Machine-learning estimates, not calculations

With estimated hybrid DFT (HSE06), we obtain for a nearest-neighbor S_C–Ca_C pair in 4H-SiC [P63mc, no. 186] a complex binding energy (positive = bound) for (Ca_C-S_C)³⁺ formed from Ca_C⁺ + S_C²⁺ of -0.13 eV.
Calculations on interstitial F (F_i) diffusion in θ-Al2O3 [C2/m, no. 12] (singly positive) with ML-estimated DFT (r2SCAN) yield a migration barrier of 1.36 eV.
Calculations on a nearest-neighbor N_i–N_i pair in monoclinic HfO2 with surrogate hybrid DFT (HSE06) (remark: shallow levels aren't counted) yield a (2+/0) transition level above the valence band of 2.35 eV.
With ML-hybrid DFT (HSE06), we obtain for Ba on Ga's site next to C on O's site in β-Ga2O3 [C2/m] a complex binding energy (positive = bound) for (Ba_Ga-C_O)⁰ formed from Ba_Ga⁻ + C_O⁺ of 1.34 eV.